A fitted model's guesses for materials that may not exist (not simulated directly)

* Ca₆PbO₈ (space group Fm-3m): ML-DD-r2SCANH with spin-orbit coupling offset of the lowest direct gap above the band gap computed with DD-r²SCANH 0.02 eV
* Al4Ga4O11 (space group P1): ML-DD-r2SCANH with spin-orbit coupling offset of the lowest direct gap above the band gap computed with DD-r²SCANH 0.20 eV
* NaSrBiO₄ (space group P4₁22): ML-DD-r2SCANH with spin-orbit coupling offset of the lowest direct gap above the band gap computed with DD-r²SCANH 0.02 eV
* Cu₂MgGeTe₂Se₂ (space group C2/c): ML-DD-r2SCANH with spin-orbit coupling offset of the lowest direct gap above the band gap computed with DD-r²SCANH 0.01 eV
* Rb2Pt3Se4 (space group Fmmm): ML-DD-r2SCANH with spin-orbit coupling offset of the lowest direct gap above the band gap computed with DD-r²SCANH 0.06 eV
* Al₃InSe₃S₃ (space group P3₁): ML-DD-r2SCANH with spin-orbit coupling offset of the lowest direct gap above the band gap computed with DD-r²SCANH 0.03 eV
* Ni2TiSiO6 (space group P21/c): ML-DD-r2SCANH with spin-orbit coupling offset of the lowest direct gap above the band gap computed with DD-r²SCANH 0.04 eV
* SmF₃ (space group P-62c): ML-DD-r2SCANH (remark: 4f levels left out) offset of the lowest direct gap above the band gap computed with DD-r²SCANH 0.02 eV
* SrSe₂S (space group I-4): ML-DD-r2SCANH with spin-orbit coupling offset of the lowest direct gap above the band gap computed with DD-r²SCANH 0.06 eV
* LiV₃O₈ (space group P2₁/m): ML-DD-r2SCANH with spin-orbit coupling offset of the lowest direct gap above the band gap computed with DD-r²SCANH 0.08 eV
* C₁₀H₁₁NO₂ (space group P-1): ML-DD-r2SCANH with spin-orbit coupling offset of the lowest direct gap above the band gap computed with DD-r²SCANH 0.05 eV
* CaSn₂F₆ (space group Pmn2₁): ML-DD-r2SCANH with spin-orbit coupling offset of the lowest direct gap above the band gap computed with DD-r²SCANH 0.09 eV
* Ag₂InBS₄ (space group I-4): ML-DD-r2SCANH with spin-orbit coupling offset of the lowest direct gap above the band gap computed with DD-r²SCANH 0.09 eV
* MgSrLuLaO6 (space group Pc): ML-DD-r2SCANH with spin-orbit coupling offset of the lowest direct gap above the band gap computed with DD-r²SCANH 0.03 eV
* BaSe₂O (space group P-42₁m): ML-DD-r2SCANH with spin-orbit coupling offset of the lowest direct gap above the band gap computed with DD-r²SCANH 0.02 eV
* Zn₂TeS (space group P-4m2): ML-DD-r2SCANH with spin-orbit coupling offset of the lowest direct gap above the band gap computed with DD-r²SCANH 0.00 eV